Throughout this document, values are a machine-learned model's estimates of what the named functional would produce, not calculations or measurements. Some random noise has been added.

Method: ML-estimated r²SCAN+rVV10; property: relaxed separation work; structure: the interface between rhodium(111) and silica(111) (α-cristobalite type) containing B at 8.6 atoms per nm² (remark: this method failed a lab check: a work of adhesion's change between two substrates); value: 1.6 J/m².
For a system consisting of a film of silver(001) on Ta-terminated tantalum nitride (0001) (ε-TaN type) with H at 11.2 atoms per nm² at the interface (remark: this method has passed no lab check, and failed one on pairs that react), the ML-estimated r²SCAN+rVV10 relaxed interfacial work of separation is about 1.51 J/m².
Based on ML-estimated r²SCAN, the relaxed work of separation for indium(101)/hafnium oxide (001) (tetragonal zirconia type) with N at 2.9 atoms per nm² between film and substrate (remark: not checked against measurements) is estimated at 0.7 J/m².
Next is the copper(001)/TaN-terminated ε-Fe2N-type ditantalum nitride (-12-11) interface after the addition of Mg at 11.8 atoms per nm² (remark: not checked against measurements), where ML-estimated r²SCAN puts the relaxed separation work (lower of the values for leaving the impurity on the film or on the substrate) at about 2.2 J/m².
When the zinc(0001)/alumina(0001) (corundum type) stack with a sheet density of 1.2e15 N atoms per cm² between the layers (remark: this method failed a lab check: a work of adhesion's change between two substrates) is treated with ML-estimated r²SCAN+rVV10, the relaxed work of separation (cost per unit area of detaching the film, with the impurity on the more favourable face) is 1.3 J/m².
